ML estimates for known or invented materials (not simulated directly):

- glassy Si–As–Te–Se (19 at.% Si, 37 at.% As, 3 at.% Te and 41 at.% Se): ML-r2SCAN+rVV10 (remark: a learned potential made the glass) density 3.90 g/cm³